ML-r²SCAN predicts that the interface between crystalline Sc and amorphous ZrO2 (remark: a learned potential made the glass; this method failed a lab check) has a Φ_m,eff of 3.49 eV.
ML-r²SCAN predicts that crystalline Cu3W on amorphous HfO2 with 4.5 O/nm² between them (remark: a learned potential made the glass; this method failed a lab check) has a Φ_m,eff of 4.77 eV.
ML-r²SCAN gives crystalline Ta3ZrN4 on amorphous SiO2 (remark: a learned potential made the glass; this method failed a lab check) a Φ_m,eff of 4.61 eV.
ML-r²SCAN predicts that the interface between crystalline Si3AlN4 and amorphous Al2O3, with 2 O/nm² at the interface (remark: a learned potential made the glass; this method failed a lab check) has a Φ_m,eff of 3.91 eV.
ML-r²SCAN predicts that the interface between MoHf and amorphous SiO2 (remark: a learned potential made the glass; this method failed a lab check) has a Φ_m,eff of 3.80 eV.
ML-r²SCAN gives the interface between Zr3Mo and amorphous SiO2 (remark: a learned potential made the glass; this method failed a lab check) a Φ_m,eff of 3.61 eV.
ML-r²SCAN predicts that the interface between La3Ba and amorphous Al2O3 (remark: a learned potential made the glass; this method failed a lab check) has a Φ_m,eff of 3.31 eV.
ML-r²SCAN gives the interface between Ta3Ag and amorphous HfSiO4 (remark: a learned potential made the glass; this method failed a lab check) a Φ_m,eff of 4.06 eV.
ML-r²SCAN predicts that crystalline Sr on amorphous Al2O3 with 4.5 O/nm² between them (remark: a learned potential made the glass; this method failed a lab check) has a Φ_m,eff of 3.13 eV.
ML-r²SCAN predicts that Pd3Fe on amorphous HfO2 (remark: a learned potential made the glass; this method failed a lab check) has a Φ_m,eff of 4.73 eV.
ML-r²SCAN gives the interface between Zr3Mo and amorphous HfO2 (remark: a learned potential made the glass; this method failed a lab check) a Φ_m,eff of 3.52 eV.
ML-r²SCAN gives the interface between Mg3Hf and amorphous Al2O3 (remark: a learned potential made the glass; this method failed a lab check) a Φ_m,eff of 3.38 eV.
ML-r²SCAN gives the interface between Tc3Ti and amorphous ZrO2 (remark: a learned potential made the glass; this method failed a lab check) a Φ_m,eff of 4.11 eV.
ML-r²SCAN gives Sc3Mg on amorphous Al2O3 with 7 O/nm² between them (remark: a learned potential made the glass; this method failed a lab check) a Φ_m,eff of 3.18 eV.
ML-r²SCAN predicts that the interface between Au3Si and amorphous ZrO2 (remark: a learned potential made the glass; this method failed a lab check) has a Φ_m,eff of 4.32 eV.
ML-r²SCAN gives the interface between MnCa and amorphous Al2O3 (remark: a learned potential made the glass; this method failed a lab check) a Φ_m,eff of 3.27 eV.
ML-r²SCAN gives the interface between largely disordered Lu3W and amorphous Al2O3, with 7 O/nm² at the interface (remark: a learned potential made the glass; this method failed a lab check) a Φ_m,eff of 3.11 eV.
ML-r²SCAN gives the interface between crystalline Rh and amorphous ZrO2, with 2 O/nm² at the interface (remark: a learned potential made the glass; this method failed a lab check) a Φ_m,eff of 5.13 eV.
ML-r²SCAN gives the interface between Hf3Cu and amorphous Al2O3 (remark: a learned potential made the glass; this method failed a lab check) a Φ_m,eff of 3.70 eV.
ML-r²SCAN gives the interface between crystalline TaTiC2 and amorphous ZrO2 (remark: a learned potential made the glass; this method failed a lab check) a Φ_m,eff of 4.00 eV.
ML-r²SCAN predicts that the interface between crystalline Fe and amorphous ZrO2, with 7 O/nm² at the interface (remark: a learned potential made the glass; this method failed a lab check) has a Φ_m,eff of 4.85 eV.
ML-r²SCAN gives Nb3Cd on amorphous HfSiO4 (remark: a learned potential made the glass; this method failed a lab check) a Φ_m,eff of 4.01 eV.
ML-r²SCAN gives Cu3Mn on amorphous Al2O3 (remark: a learned potential made the glass; this method failed a lab check) a Φ_m,eff of 4.12 eV.
ML-r²SCAN gives the interface between NbCo and amorphous HfO2, with 4.5 O/nm² at the interface (remark: a learned potential made the glass; this method failed a lab check) a Φ_m,eff of 4.18 eV.
ML-r²SCAN gives the interface between Mn3Sn and amorphous Al2O3, with 2 O/nm² at the interface (remark: a learned potential made the glass; this method failed a lab check) a Φ_m,eff of 4.56 eV.
ML-r²SCAN gives the interface between Ca3Ta and amorphous ZrO2 (remark: a learned potential made the glass; this method failed a lab check) a Φ_m,eff of 3.54 eV.
ML-r²SCAN predicts that the interface between Al3Cu and amorphous ZrO2 (remark: a learned potential made the glass; this method failed a lab check) has a Φ_m,eff of 3.62 eV.
ML-r²SCAN gives the interface between largely disordered AlCd and amorphous ZrO2 (remark: a learned potential made the glass; this method failed a lab check) a Φ_m,eff of 3.59 eV.
ML-r²SCAN predicts that the interface between NbRu3 and amorphous SiO2 (remark: a learned potential made the glass; this method failed a lab check) has a Φ_m,eff of 4.23 eV.
ML-r²SCAN predicts that the interface between Mo3Ni and amorphous Al2O3, with 4.5 O/nm² at the interface (remark: a learned potential made the glass; this method failed a lab check) has a Φ_m,eff of 4.59 eV.
ML-r²SCAN gives the interface between InCr and amorphous SiO2 (remark: a learned potential made the glass; this method failed a lab check) a Φ_m,eff of 4.15 eV.
ML-r²SCAN gives Y3Os on amorphous ZrO2 (remark: a learned potential made the glass; this method failed a lab check) a Φ_m,eff of 3.56 eV.